2L-TaCrSe5 by ML-r2SCAN+rVV10 (remark: this method failed a lab check) → energy per unit area required to separate the layers 0.39 J/m²
2L-Hf5As2Se4 by ML-r2SCAN+rVV10 (remark: this method failed a lab check) → energy per unit area required to separate the layers 0.39 J/m²
2L-Nb2AgTe4 by ML-r2SCAN+rVV10 (remark: this method failed a lab check) → energy per unit area required to separate the layers 0.45 J/m²
2L-AlO(OH) by ML-r2SCAN+rVV10 (remark: this method failed a lab check) → energy per unit area required to separate the layers 0.93 J/m²
bilayer PtOI by ML-r2SCAN+rVV10 (remark: this method failed a lab check) → energy per unit area required to separate the layers 0.32 J/m²
2L-ScAsSe4 by ML-r2SCAN+rVV10 (remark: this method failed a lab check) → energy per unit area required to separate the layers 0.27 J/m²
bilayer GaSiSe3 by ML-r2SCAN+rVV10 (remark: this method failed a lab check) → energy per unit area required to separate the layers 0.26 J/m²
2L-RbF(H2O)2 by ML-r2SCAN+rVV10 (remark: this method failed a lab check) → energy per unit area required to separate the layers 0.55 J/m²